These calculated values have been blurred a little, so none is exact

monoclinic hafnium(IV) oxide, Ti_Hf–Sr_Hf center
functional: approximate hybrid DFT (HSE06)
remark: the host may rearrange around Sr_Hf–Ti_Hf(+1); a lower state of Sr_Hf–Ti_Hf(+1) may be missing; the host may rearrange around Sr_Hf–Ti_Hf(0)
(+/0) CTL above the VBM: 0.05 eV

alpha-quartz silicon(IV) oxide, V_Si–Sn_Si center
functional: approximate hybrid DFT (HSE06)
remark: Sn_Si–v_Si(0) may not be converged; Sn_Si–v_Si(-1) can rearrange into a lower defect; Sn_Si–v_Si can rearrange into a lower defect
(0/-) CTL above the VBM: 3.24 eV

w-aluminium nitride, Ca_Al–Ca_Al center
functional: approximate hybrid DFT (HSE06)
(0/-) CTL above the VBM: 0.75 eV

ZB gallium monoarsenide, V_As–Ga_As center
functional: approximate hybrid DFT (HSE06)
remark: Ga_As–v_As can rearrange into a lower defect
(2+/+) CTL above the VBM: -0.63 eV